Calculated results with some random noise added

With approximate HSE06, we obtain for N substituting for O next to substitutional N on the O site in monoclinic HfO2 (P21/c) a binding energy (positive if they attract) (N_O(-1) + N_O(+2) → N_O–N_O(+1)) of 2.24 eV.
With approximate HSE06, we obtain for the C_N substitutional defect as a nearest neighbour of an interstitial F atom in wurtzite GaN (remark: C_N–F_i can rearrange into a lower defect; F_i can rearrange into a lower defect) a binding energy (attraction positive) for C_N(-1) + F_i(-1) → C_N–F_i(-2) of 0.03 eV.
With approximate HSE06, we obtain for a Mg atom occupying a Si site beside a C_Si substitution in 4H-SiC a binding energy associated with C_Si(0) + Mg_Si(-1) → C_Si–Mg_Si(-1) of 0.5 eV.
With approximate HSE06, we obtain for Bi_Si–V_Si pair [-1] in silicon (unpaired electrons: 2) (remark: If the spin changes on the way, to 0 unpaired electrons, the barrier in r2SCAN could be as low as 1.65 eV; If the spin changes on the way, to 0 unpaired electrons, the barrier in HSE06 could be as low as 1.52 eV) an activation energy for migration (in all three dimensions) of 1.6 eV.